At the ML-r2SCAN+rVV10 level, the (012) face of PbK₂GeI₂Cl₄ (P2₁/c) shows a surface energy per unit area of 0.23 J/m2.
At the ML-r²SCAN level, amorphous Ge64Sb36 oxide (remark: a learned potential made the glass) shows an ε(0) of 8.5.